Predictions of a model fitted to DFT for possibly hypothetical materials (not calculations):

ML-r2SCAN shifted to the HSE06 gap run on Hg₃O₂(SO₄) (P3₁) finished: index of refraction n for 589 nm light = 2.1
ML-r2SCAN+rVV10 with HSE06 band edges run on CuPN₂(110) grown on NdOCl(001) (remark: 4f levels left out) finished: barrier height for electrons going from NdOCl to CuPN₂ = -0.8 eV